In place of calculations or measurements, all entries below give a machine-learned model's estimate of what the named method would yield. Some random noise has been added.

Estimated r2SCAN | an interstitial Au atom located at the Si(001)/amorphous SnO2 boundary (remark: an idealized interface; a learned potential made the glass) | segregation energy per atom (most stable interface position minus a position inside the semiconductor) | -1.3 eV
Checked the estimated r2SCAN segregation energy per dopant atom for substitutional Se on the Si site at the interface between Hf5Ge3 and Si(110) (remark: an idealized interface) and got -2.71 eV.
Result for substitutional B on the Si site at the buried interface of amorphous Dy0.9Si0.1O1.55-covered SiGe(001) (remark: an idealized interface; a learned potential made the glass), estimated r2SCAN level, solute segregation energy (energy with the dopant at its preferred interface site less that with it in the semiconductor): -0.4 eV.
Property: segregation energy (final minus initial energy as the dopant leaves the semiconductor interior for the best interface site); system: an interface between Li (bcc) and Ge(001) containing Be on the Ge sublattice (remark: an idealized interface); estimated r2SCAN value: -1.71 eV.
[estimated r2SCAN] The relaxed work of separation for Nb(110) bonded to tugarinovite-type MoO2(010) with a sheet density of 6.8e14 Ti atoms per cm² in between (remark: not checked against measurements) is 2.5 J/m².
We report the estimated HSE06 pair binding energy (energy of the isolated neutral defects minus that of the neutral pair) for the Y_In substitutional defect and the Bi-on-P substitution side by side in zinc-blende InP as 0.0 eV.
Next is a vacant Hf site with a single Se atom replacing O as its nearest neighbour in polar orthorhombic HfO2, where estimated HSE06 puts the pairing energy (isolated neutral defects minus neutral pair, positive if bound) at 6.2 eV.
